CoMn6Ru in Cmmm, No. 65 was studied in ML-DFT-r2SCAN, where its imaginary dielectric function ε2 (interband only) at 1 eV equals 30.7.
Within ML-DFT-r2SCAN, Pd5Rh2Ru5Zn12 in R3m, No. 160 is found to have an imaginary dielectric function ε2 (interband only) at 1 eV of 31.3.
Within ML-DFT-r2SCAN, Ba2Ga3Pd4Si in P-4m2, No. 115 is found to have an imaginary dielectric function ε2 (interband only) at 1 eV of 38.1.
CaGaIn in P63/mmc, No. 194 was studied in ML-DFT-r2SCAN, where its imaginary dielectric function ε2 (interband only) at 1 eV equals 18.6.
Within ML-DFT-r2SCAN, Ga3Mg5Sr in Cmcm, No. 63 is found to have an imaginary dielectric function ε2 (interband only) at 1 eV of 34.7.
Within ML-r2SCAN+rVV10, Ac6GeAs2Se3 in Cm is found to have an imaginary dielectric function ε2 (interband only) at 1 eV of 1.57.
Al4Ir7MoTa5Ti in Pmm2, No. 25 was studied in ML-DFT-r2SCAN, where its imaginary dielectric function ε2 (interband only) at 1 eV equals 17.5.
Within ML-r2SCAN+rVV10, AlBa4Rh2Sb in I-4m2, No. 119 is found to have an imaginary dielectric function ε2 (interband only) at 1 eV of 15.3.
Within ML-DFT-r2SCAN, Nb12Ge5Pt7 in P4/mmm is found to have an imaginary dielectric function ε2 (interband only) at 1 eV of 48.0.
Within ML-DFT-r2SCAN, Al9CsRh2 in P6/mmm, No. 191 is found to have an imaginary dielectric function ε2 (interband only) at 1 eV of 12.0.
CaSnZr in P-62m, No. 189 was studied in ML-DFT-r2SCAN, where its imaginary dielectric function ε2 (interband only) at 1 eV equals 21.0.
Within ML-DFT-r2SCAN, AuPd2Sr2 in Immm, No. 71 is found to have an imaginary dielectric function ε2 (interband only) at 1 eV of 20.0.